# Approximate values from a learned model for known or invented materials

Formula  Symmetry  Method  Cohesive energy with spin-orbit coupling [eV/atom]
Y₄AuCSN  R3m  ML-r²SCAN  5.77
TmPtSc4Ge2  R-3m  ML-r²SCAN  5.00
La₂Fe₃PtGa₄  P4̄m2  ML-r²SCAN  4.26
Ta4GeC2Te  P-6m2  ML-r²SCAN  6.82
NaTlBeI₄  P2₁/m  ML-r2SCAN+rVV10  2.51
MgAuMn  F4̄3m  ML-r²SCAN  3.18
V₃Sn₄Pd  Pmmm  ML-r²SCAN  3.88
Bi6CaO4(AsO4)4  P1  ML-r²SCAN  4.06
In₄Pt₄Cu  I4/mmm  ML-r²SCAN  4.08
La8Y2Mg  C2/m  ML-r²SCAN  3.70
Mg₂Sc₃Si₁₀Pd₁₅  Cmmm  ML-r²SCAN  4.82
Tl₂TeBr₂Cl₄  I4/m  ML-r2SCAN+rVV10  2.38